# Machine-learning estimates for materials that may not exist

According to ML-r²SCAN+rVV10 with HSE06 band edges, Co(0001)/Na2O(110) (antifluorite type) has an n-type Schottky barrier of 0.6 eV.
At the ML-RPBE level, the (112) surface of Y2Si3 (Cmcm) shows an E_ads(H) from RPBE of -0.1 eV.
According to ML-DFT-r2SCAN, the (0001) surface of Al(NO3)3 (P-3c1) has a VBM depth below vacuum of 7.9 eV.
According to ML-DFT-r2SCAN, the (010) CaBeSe2O6 surface (Pc) has a VBM depth below vacuum of 6.8 eV.
According to ML-r²SCAN+rVV10 with HSE06 band edges, TiAl(101)/PbF2(110) (fluorite type) has an n-type Schottky barrier of 2.0 eV.
At the ML-r²SCAN+rVV10 level, the (001) surface of AgGa2AsSe2 (I-4m2) shows a VBM depth below vacuum of 5.1 eV.
At the ML-r²SCAN+rVV10 level, the TaFeTe3 bilayer (remark: this method failed a lab check) shows a separation work of 0.33 J/m2.
At the ML-r²SCAN+rVV10 with HSE06 band edges level, Fe(110)/HfO2(110) (polar orthorhombic hafnia structure) shows an n-type Schottky barrier of 2.4 eV.